Values estimated by a neural network for materials that may not exist:

ML-r2SCAN+rVV10 run on monolayer PtTe2 on PdBi2 finished: unrelaxed work of separation = 0.5 J/m²
ML-r2SCAN+rVV10 run on zirconium ditelluride/1L-PdSe2 contact finished: unrelaxed work of separation = 0.3 J/m²
ML-r2SCAN+rVV10 run on indium(001)/1L-GeS contact finished: unrelaxed work of separation = 0.5 J/m²
ML-r2SCAN+rVV10 run on monolayer WSSe (S side down) on TiS2 finished: unrelaxed work of separation = 0.3 J/m²
ML-r2SCAN+rVV10 run on vanadium diselenide/1L-MoSSe (Se side down) contact finished: unrelaxed work of separation = 0.3 J/m²
ML-r2SCAN+rVV10 run on antimony(01-12)/1L-MoS2 contact finished: unrelaxed work of separation = 0.4 J/m²
ML-r2SCAN+rVV10 run on titanium carbide (100)/1L-WSSe (Se side down) contact finished: unrelaxed work of separation = 0.4 J/m²
ML-r2SCAN+rVV10 run on hafnium ditelluride/1L-SnSe contact finished: unrelaxed work of separation = 0.3 J/m²